{"compound": "YGe2Pd3Pt", "space_group": "Cmcm", "system": "(110) surface", "method": "ML-DFT (r2SCAN)", "work function Φ [eV]": 4.25}
{"compound": "Ca₄Cu intermetallic", "space_group": "I4/m, no. 87", "system": "(210) surface plane", "method": "ML-DFT (PBEsol)", "work function Φ [eV]": 2.90}
{"compound": "Sr2Pt3Zn", "space_group": "P63/mmc", "system": "(10-10) surface", "method": "ML-DFT (r2SCAN)", "work function Φ [eV]": 2.69}
{"compound": "europium germanide (EuGe₆)", "space_group": "Cmcm, no. 63", "system": "(011) surface plane", "method": "ML-DFT (r2SCAN)", "work function Φ [eV]": 4.22}
{"compound": "hafnium titanium nitride (HfTi₅N₄)", "space_group": "C2/m, no. 12", "system": "(001) surface plane", "method": "ML-DFT (r2SCAN)", "work function Φ [eV]": 3.42}
{"compound": "Hf₅Ga₃ intermetallic", "space_group": "P6₃/mcm, no. 193", "system": "(112̄2) surface plane", "method": "ML-DFT (PBEsol)", "work function Φ [eV]": 3.99}
{"compound": "CaSbO₃(100) slab", "space_group": "Pnma, no. 62", "method": "ML-DFT (r2SCAN)", "work function Φ [eV]": 4.21}
{"compound": "TiMo₇ intermetallic", "space_group": "P4/mmm, no. 123", "system": "(112) surface plane", "method": "ML-DFT (r2SCAN)", "work function Φ [eV]": 4.54}
{"compound": "Ni₆CuAl₃ intermetallic", "space_group": "P2₁/m, no. 11", "system": "(001) surface plane", "method": "ML-DFT (r2SCAN)", "work function Φ [eV]": 4.73}
{"compound": "MnFe₄Pd₅ intermetallic", "space_group": "C2/m, no. 12", "system": "(021) surface plane", "method": "ML-DFT (r2SCAN)", "work function Φ [eV]": 4.33}
{"compound": "hafnium iron germanide (HfFeGe₂)", "space_group": "P4/nmm, no. 129", "system": "(102) surface plane", "method": "ML-DFT (r2SCAN)", "work function Φ [eV]": 4.36}
{"compound": "Ca3ScMg4", "space_group": "P4/mmm", "system": "(001) surface", "method": "ML-DFT (r2SCAN)", "work function Φ [eV]": 2.86}
{"compound": "lanthanum tin oxide (La₃SnO₃)", "space_group": "C2/m, no. 12", "system": "(201̄) surface plane", "method": "ML-DFT (r2SCAN)", "work function Φ [eV]": 2.71}
{"compound": "CaMg4Si3", "space_group": "R3m", "system": "(10-17) surface", "method": "ML-DFT (r2SCAN)", "work function Φ [eV]": 3.60}
{"compound": "indium copper silicide (InCu₅Si₂)", "space_group": "Immm, no. 71", "system": "(001) surface plane", "method": "ML-DFT (r2SCAN)", "work function Φ [eV]": 4.31}
{"compound": "dysprosium rhodium selenide (Dy₄RhSe₃)", "space_group": "Cmcm, no. 63", "system": "(111) surface plane", "method": "ML-DFT (r2SCAN)", "work function Φ [eV]": 2.99}